Compound  Symmetry  Theory  Result
TlPO2  Cc  ML-r2SCAN+rVV10 shifted to the HSE06 gap  Abbe's number 16.5
Mg2Al3B10  P6/mmm  ML-r2SCAN  ρ_calc 2.88 g/cm³